Ag3ZrS4 [No. 215] was studied in ML-r2SCAN+rVV10, where its predicted Eg equals 0.00 eV.

Within ML-r²SCAN, Hf2Zr3Ge5 [Pnma] is found to have a predicted Eg of 0.00 eV.

V3SiS6 [No. 193] was studied in ML-r2SCAN+D4, where its predicted Eg equals 0.00 eV.

Sc2AsN [P63/mmc] was studied in ML-r²SCAN, where its predicted Eg equals 0.00 eV.